Estimates, from a fitted model

compound | ML-estimated Debye temperature [kelvin]
IrC₆ (P6/mmm, #191), 547
Hf₅Sb₃O, 230
TbCr6Si6, 629
Li₀.₈₈Ta₃O₀.₂₁N₃.₇₉, 419
Ge₂PdPt, 283
Ga₂.₈₅Nb₀.₁₅Cl₇, 158
ErB3Ni, 556
YGe₆Pd₃, 293
VHgNi₂, 233
Re₀.₉Fe₀.₁, 391
Mg₄Ni₇As₆, 307
PtGa₀.₃₃Al₀.₆₇Ge (P6/mmm, #191), 253
CaAlPb, 212
LaPt3Sb, 202
Si₃Pd₅ (Pbam, #55), 307
Mg₀.₉₉Ni₀.₀₁F₂, 638
RbSrFe₄As₄, 263
CeMo2Si2O, 407
GdIr3Si2, 344
NbMoTi₀.₇₅Ag₀.₂₅, 333
In₁.₉₅Sn₀.₀₅O₃.₁₀₄, 417
SrV₂HgO₇, 290
Tb₃Zn₃Ag₉P₈, 252
NiSb5 (Pmc21), 220